Learned estimates of DFT results for possibly hypothetical materials:

Crystal & Space group & System & Method & Remark & Result \\
\hline
hexagonal Ag$_{3}$Pt(10-11) surface & P6$_{3}$/mmc & - & ML-r2SCAN & - & workfunction 4.53 eV \\
bilayer Zr2SnAsTe2 & - & - & ML-r2SCAN+rVV10 & this method failed a lab check & separation energy per unit area 0.419 J m-2 \\
rhombohedral ordered GeTe$_{0.5}$Se$_{0.5}$ & R3m & substitutional F impurity at the Se site (FSe), at the allowed chemical potentials that minimize its formation energy & ML-r2SCAN+rVV10 with HSE06 band edges & further charges may be stable & formation energy with the Fermi level at midgap 1.19 eV \\
bilayer of ScHI & - & - & ML-r2SCAN+rVV10 & this method failed a lab check & separation energy per unit area 0.246 J m-2 \\
a-Sc–Ti–Al–O (24 at.% Sc, 9.2 at.% Ti, 5 at.% Al and 61.8 at.% O) & - & - & ML-r2SCAN & a learned potential made the glass & static relative permittivity 20.7 \\
RuAl(110) deposited on Sr-terminated SrSnO$_{3}$(010) & - & - & ML-r2SCAN+rVV10 with HSE06 band edges & - & n-SBH 0.20 eV \\
a-Al–Zr–O (36.7 at.% Al, 2.8 at.% Zr and 60.6 at.% O) & - & - & ML-r2SCAN with HSE06's shift & a learned potential made the glass; this method failed a lab check & estimated E$_{Tauc}$ 5.70 eV \\
triclinic In$_{2}$Cd$_{2}$ZnTe$_{3}$Se$_{3}$(110) surface & P-1 & - & ML-r2SCAN+rVV10 & - & IP 5.73 eV \\